Ta-Co-Ni compound TaCoNi2 (Fm-3m, #225) / ML-r²SCAN / volumetric mass density 12 g/cm^3
Mn2Al12Ni6O25 (manganese aluminum nickel oxide) (P212121, #19) / ML-PBEsol+U / strongest infrared line wavenumber 524 cm-1